Machine-learning estimates, not calculations

{"compound": "wurtzite gallium(III) nitride", "space_group": "P63mc, hexagonal", "system": "complex formed by nickel at an interstitial site and a scandium substitutional on gallium", "method": "ML-predicted HSE", "E_bind for Sc_Ga^{0} + Ni_i^{0} → (Sc_Ga–Ni_i)^{0} (> 0 is attractive) [eV]": 0.27}
{"compound": "monoclinic gallium(III) oxide", "system": "complex formed by a tungsten substitutional on gallium and a cadmium substitutional on gallium", "method": "surrogate HSE", "E_bind for neutral defects (> 0 is attractive) [eV]": 3.12}